Estimated by a model fitted to DFT

{"formula": "ferroelectric orthorhombic hafnia", "case": "lithium interstitial adjacent to indium on the hafnium site", "xc": "ML-HSE06 hybrid DFT", "binding energy E_b (In_Hf⁻ + Li_i⁻ -> (In_Hf-Li_i)²⁻, isolated defects minus complex) [eV]": 0.25}
{"formula": "anatase TiO2", "sg": "I41/amd", "case": "interstitial H next to interstitial vanadium (V, which isn't a vacancy)", "xc": "ML-predicted HSE06 hybrid DFT", "binding energy E_b (H_i⁺ + vanadium_i²⁺ -> (H_i-vanadium_i)³⁺, isolated defects minus complex) [eV]": -0.12}
{"formula": "4H-silicon carbide", "case": "oxygen on the silicon site adjacent to aluminum on the silicon site", "xc": "ML-HSE06 hybrid DFT", "binding energy E_b (Al_Si⁻ + O_Si⁺ -> (Al_Si-O_Si)⁰, isolated defects minus complex) [eV]": 0.83}
{"formula": "gallium nitride (GaN)", "case": "carbon interstitial adjacent to strontium on the gallium site", "xc": "ML-HSE06 hybrid DFT", "binding energy E_b (Sr_Ga⁻ + C_i⁰ -> (Sr_Ga-C_i)⁻, isolated defects minus complex) [eV]": 0.49}
{"formula": "molybdenite (molybdenum disulphide)", "sg": "P63/mmc", "case": "fluorine interstitial adjacent to chlorine on the sulfur site", "xc": "ML-HSE06 hybrid DFT", "binding energy E_b (Cl_S⁰ + F_i⁻ -> (Cl_S-F_i)⁻, isolated defects minus complex) [eV]": 0.26}
{"formula": "monoclinic zirconium dioxide", "case": "indium on the zirconium site adjacent to gallium on the oxygen site", "xc": "ML-predicted HSE06 hybrid DFT", "binding energy E_b (Ga_O⁺ + In_Zr⁻ -> (Ga_O-In_Zr)⁰, isolated defects minus complex) [eV]": 0.94}
{"formula": "aluminum nitride (AlN)", "case": "sulfur on the nitrogen site adjacent to arsenic on the nitrogen site", "xc": "ML-HSE06 hybrid DFT", "binding energy E_b (neutral pair from neutral constituents, isolated defects minus complex) [eV]": 0.08}
{"formula": "β-silicon nitride", "case": "oxygen interstitial adjacent to iodine on the nitrogen site", "xc": "estimated HSE06 hybrid DFT", "binding energy E_b (Fermi energy at the conduction band edge, isolated defects minus complex) [eV]": 0.3}